A fitted model's guesses for materials that may not exist

According to ML-DFT (r2SCAN), 3C-SiC (001) contacted by V has an interface energy of 1.16 J/m².